compound & symmetry & theory & remark & predicted energy gap [eV] \\
\hline
LiSnBr3 & R3c & ML-HSE06 hybrid DFT & - & 3.8 \\
PrScCoGa & P1 & ML-HSE06 hybrid DFT & 4f levels left out & 0.0 \\
C8H12Br4Se & #122 & ML-HSE06 hybrid DFT & - & 3.5 \\
MnPt3O8 & #166 & ML-HSE06 hybrid DFT & - & 2.9 \\